# A fitted model's guesses for materials that may not exist

At the ML-DFT-r2SCAN level, the hafnium indium scandium carbide Hf<sub>4</sub>InScC<sub>2</sub> in P-6m2, hexagonal shows a bulk modulus of 129 GPa.
According to ML-DFT-r2SCAN, Na<sub>2</sub>FeBiRu<sub>2</sub>O<sub>9</sub> in C2, monoclinic has a bulk modulus of 97 GPa.